Task: estimate the ML-r2SCAN result for the lanthanum scandium indium oxide La2ScInO6 (P21/c).
Answer: density of states effective mass of holes 2.96 mₑ

Task: estimate the ML-r2SCAN result for intermetallic WCo2Zn2 (I4/mmm).
Answer: mean-field critical temperature 492 K

Task: estimate the ML-r2SCAN result for intermetallic LaCo5Ga7 (Imm2).
Answer: transverse sound velocity 2.78 km s⁻¹

Task: estimate the ML-r2SCAN result for AgSO4 (I-4).
Answer: cohesive energy Ec 3.78 eV atom⁻¹

Q: What does ML-r2SCAN+U shifted to the HSE06 gap give for Ac2CrNiSb2O12 (P31)?
A: The refractive index n (λ → ∞) is 2.08.

Task: estimate the ML-r2SCAN result for BiBO3 (P21/c).
Answer: splitting of the top two valence bands 0.101 eV

Q: What does ML-r2SCAN+U give for Fr3HgNi2F9 (P-3m1)?
A: The electron effective mass in the ab plane is 0.53 mₑ.

Task: estimate the ML-r2SCAN+rVV10 result for the (10-10) surface plane of sodium selenide Na2Se2 (P63/mmc) (from the bulk band edges).
Answer: electron affinity (EA) 3.38 eV